* LuO₄V [Cmcm], (110) surface, from the bulk band edges: ML-HSE06 ionization energy 9.7 eV
* MoN₅Ti₃ [Cmc2₁], (110) surface: ML-r2SCAN work function 3.8 eV